Approximate values from a learned model for known or invented materials.

We ran ML-r2SCAN+rVV10 on Ga₂S₄Zn [I4̄, No. 82] and found that its shear modulus is 32 GPa.